Rough figures, taken from calculations and perturbed at random

- monoclinic HfO2, complex of an extra, interstitial N atom and an extra, interstitial N atom: approximate HSE06 ε(0/-1) − E_V 3.76 eV